# Learned estimates of DFT results for materials that may not exist (not first-principles results)

We ran ML-HSE06+SOC on the In₀.₈₁₂₅Al₀.₁₈₇₅P₀.₈₁₂₅Sb₀.₁₈₇₅/MgSe₁₋ₓTeₓ (x = 0.375) heterojunction on GaSb(110) (remark: this method failed a lab check) and found that its VBO (In₀.₈₁₂₅Al₀.₁₈₇₅P₀.₈₁₂₅Sb₀.₁₈₇₅ − MgSe₀.₆₂₅Te₀.₃₇₅) is 1.09 eV.
We ran ML-RPBE on the (113) surface of Ni2CuZn2Ru [P4/mmm] and found that its E_ad of H using RPBE is -0.53 eV.
When Rh(001) on Al-ended Ti3AlC2(0001) (312 MAX structure) is calculated with ML-r2SCAN+rVV10 (remark: this method failed a lab check), the work of separation is 5.33 J m⁻².
We ran ML-r2SCAN+rVV10 on bilayer Zr5As2O4 (remark: this method failed a lab check) and found that its work of separation is 0.405 J m⁻².